We used a machine-learned model to estimate what the named method would give for every value below; these are not calculations or measurements. Some random noise has been added.

When an extra Hf atom between lattice sites at the boundary between Si(001) and a film of RhSb (relaxed from COD 9009911) (remark: an idealized interface) is treated with estimated r2SCAN, the energy of segregation (dopant at the optimal interface site minus dopant in the semiconductor) is about -2.8 eV.
Our estimated HSE06 estimate of the pair stabilization energy (energy saved by combining two neutral defects into a neutral complex) for the nearest-neighbour pair of Li on the Si sublattice and Mg substituting for Ge in SiGe is about 2.3 eV.
The estimated r2SCAN functional places the segregation energy (dopant energy at the best interface site minus that inside the semiconductor) for an extra Pd atom between lattice sites in the interfacial region of Na/Si(001) (remark: an idealized interface) at about -1.0 eV.
Turning to Mg substituting for Te adjacent to the As_Mo substitutional defect in monolayer MoTe2, the estimated HSE06 binding energy (cost of moving the two defects far apart, all species neutral) amounts to 1.6 eV.
Note on the Ti_i defect at an interface site in the YSi/SiGe(001) stack (remark: an idealized interface): segregation energy (negative when the best interface site is more stable than a site inside the semiconductor) with estimated r2SCAN is about -2.3 eV.
The entry for an interface holding 2.4e14 C atoms per square centimetre between Ag(001) and IrO2(100) (rutile structure) (remark: this method has passed no lab check, and failed one on pairs that react) records the estimated r2SCAN+rVV10 interfacial work of separation as 1.6 J/m².
Estimated r2SCAN predicts the bulk-to-interface transfer energy (dopant energy at the best interface site minus that in the semiconductor) for the Li interstitial at the Nb3Sn/Si(001) interface (remark: an idealized interface) to be about -0.52 eV.
For reference, the estimated r2SCAN work of separation after relaxation for the NiAl(110)/TiO2-ended SrTiO3(001) (cubic perovskite structure) junction incorporating 0.75 ML of Cl (remark: not checked against measurements) is about 0.1 J/m².
Result for a complex of an interstitial Cr atom and Bi on the O sublattice at nearest-neighbour separation in orthorhombic Si2N2O, estimated HSE06 level, binding energy (neutral pair relative to its separate neutral parts, positive if bound): 3.8 eV.
System: one S atom in place of a host Ge atom as a nearest neighbour of Sb on the Si sublattice in SiGe, ordered as zinc blende (the real alloy is random); functional: estimated HSE06; pair binding energy (neutral charge states, negative if unbound): 1.05 eV.
This section concerns a single Cl atom replacing C with the O_C substitutional defect as its nearest neighbour in 4H-SiC, whose neutral-pair binding energy in estimated HSE06 is 1.8 eV.
Q: What is the estimated HSE06 binding energy (energy released when two neutral defects form a neutral pair) for interstitial Sc paired with the Mn-on-In substitution at nearest-neighbour distance in zinc-blende InP? A: about 1.4 eV.
The entry for an interstitial Li atom at the boundary between Ge(111) and a film of V3Pt (relaxed from COD 1538794) (remark: an idealized interface) records the estimated r2SCAN minimum segregation energy (interface minus semiconductor interior, at the most favourable site) as about -0.5 eV.
When Cu(111) on molybdenum disilicide-type WSi2(001) with a sheet density of 1.3e15 Cr atoms per cm² trapped beneath the film (remark: this method has passed no lab check, and failed one on pairs that react) is treated with estimated r2SCAN+rVV10, the work of adhesion (energy per area to part the interface into relaxed surfaces, leaving the impurity where the energy is lower) is about 3.83 J/m2.
Estimated dopant segregation energy (best interface site relative to the semiconductor interior, negative if the interface is preferred) for the Na interstitial located at the Si(111)/In boundary (remark: an idealized interface) (estimated r2SCAN): -2.1 eV.
Estimated work of separation (relaxed separated slabs minus the joined interface, per unit area, with the impurity on its preferred side) for the AgMg(110)/MoB2(10-14) (rhombohedral MoB2 structure) stack with 2/3 ML of O between the layers (remark: this method has passed no lab check, and failed one on pairs that react) (estimated r2SCAN+rVV10): 2.4 J/m².
Estimated r2SCAN | Fe at an interstitial site located at the Si(001)/amorphous SiO1.22N0.52 boundary (remark: an idealized interface; a learned potential made the glass) | solute segregation energy (energy with the dopant at its preferred interface site less that with it in the semiconductor) | -0.4 eV
